Neural-network predictions for real and hypothetical materials (not calculations).

Calculations on K2ThIBr3Cl2 in C2/m with ML-r²SCAN+rVV10 yield an electron density-of-states effective mass of 16.9 m_0.
Calculations on KRbAl2Tl2In2Te8 in Pc with ML-r²SCAN+rVV10 yield an electron density-of-states effective mass of 1.03 m_0.
Calculations on RbEuBr3 in Cmcm with ML-r²SCAN+rVV10 yield an electron density-of-states effective mass of 0.30 m_0.
Calculations on Ra2MgHgO4 in P4/mmm with ML-r²SCAN yield an electron density-of-states effective mass of 0.90 m_0.
Calculations on Si17H11P3 in Pmn21 with ML-r²SCAN+rVV10 yield an electron density-of-states effective mass of 1.44 m_0.
Calculations on KMnF3 in P63/mmc with ML-r²SCAN+U yield an electron density-of-states effective mass of 0.51 m_0.
Calculations on Li2UO2Se2 in C2/m with ML-r²SCAN yield an electron density-of-states effective mass of 13.3 m_0.
Calculations on CsRbPd4F10 in P21/m with ML-r²SCAN yield an electron density-of-states effective mass of 12.1 m_0.